Calculated results with some random noise added

formula & space group & case & functional & association energy (neutral defects, positive means attraction) [eV] \\
\hline
4H-SiC & P63mc & Ge on Si's site next to Sc on Si's site & approximate DFT-HSE06 & 0.14 \\